Machine-learning estimates, not calculations

Q: What does ML-HSE06 give for a nearest-neighbor Al_Hf–Fᵢ pair in ordered Hf₀.₅Zr₀.₅O₂ (Pc) (ordered alloy)?
A: The binding energy (positive if they attract) (between neutral defects) is 1.48 eV.

Task: estimate the ML-predicted HSE06 result for a nearest-neighbor Si_Se–Te_Se pair in 2H-tungsten diselenide.
Answer: binding energy (positive if they attract) (Si_Se(-1) + Te_Se(0) → Si_Se–Te_Se(-1)) 0.09 eV

Q: What does surrogate r2SCAN give for migration of the Pt interstitial in zinc-blende gallium antimonide (F4̄3m) (net charge 0)?
A: The migration barrier is 0.54 eV.

Q: What does ML-HSE06 give for a P monovacancy adjacent to interstitial vanadium in ZB indium phosphide (remark: shallow levels aren't counted)?
A: The transition level below conduction band (+1/0) is 0.46 eV.

Task: estimate the ML-HSE06 result for Ca on In's site next to Ge on In's site in CuAu-I ordered InGaAs2 (P-4m2) (an ordered alloy).
Answer: binding energy (positive if they attract) (Fermi level at the valence band's top) 0.32 eV

Q: What does ML-predicted HSE06 give for a nearest-neighbor B_Si–Sb_Si pair in beta-silicon nitride (remark: shallow levels aren't counted)?
A: The transition level above valence band (+1/0) is 0.24 eV.

Q: What does estimated HSE06 give for a nearest-neighbor Sn_Ge–V_Ge pair in zinc-blende Si₀.₅Ge₀.₅ (ordered alloy)?
A: The binding energy (positive if they attract) (Sn_Ge(0) + v_Ge(-1) → Sn_Ge–v_Ge(-1)) is 0.44 eV.

Task: estimate the ML-HSE06 result for Au on Si's site next to C on Si's site in 4H-SiC (P63mc).
Answer: binding energy (positive if they attract) (between neutral defects) 0.48 eV

Q: What does estimated HSE06 give for Al on Si's site next to Zn on Si's site in HfSiO4 (I41/amd) (remark: shallow levels aren't counted)?
A: The transition level above valence band (0/-1) is 0.97 eV.

Q: What does ML-predicted HSE06 give for a nearest-neighbor Br_O–C_O pair in monoclinic hafnium oxide?
A: The binding energy (positive if they attract) (Br_O(+1) + C_O(+2) → Br_O–C_O(+3)) is 0.48 eV.

Q: What does ML-predicted r2SCAN give for C-vacancy-assisted migration of C-site Nb in diamond-cubic carbon (Fd3̄m) (doubly negative)?
A: The migration barrier is 7.98 eV.

Q: What does estimated HSE06 give for La on Al's site next to interstitial Ni in alpha-Al2O3 (R-3c)?
A: The binding energy (positive if they attract) (between neutral defects) is 0.34 eV.

Task: estimate the ML-estimated HSE06 result for a nearest-neighbor Sn_Zn–Znᵢ pair in wurtzite zinc oxide.
Answer: binding energy (positive if they attract) (Sn_Zn(+1) + Zn_i(+2) + e⁻ → Sn_Zn–Zn_i(+2)) 0.05 eV

Task: estimate the ML-estimated r2SCAN result for Br migration by the interstitial mechanism in GaAs (F-43m) (zinc-blende, charge +3).
Answer: migration barrier 1.52 eV

Task: estimate the ML-predicted r2SCAN result for P migration by the interstitial mechanism in SrTiO3 (I4/mcm) (tetragonal, charge -1).
Answer: migration barrier 1.23 eV

Q: What does surrogate HSE06 give for Sr on Cd's site next to interstitial F in zinc-blende CdTe (F-43m)?
A: The binding energy (positive if they attract) (Sr_Cd(0) + F_i(+1) → Sr_Cd–F_i(+1)) is 0.29 eV.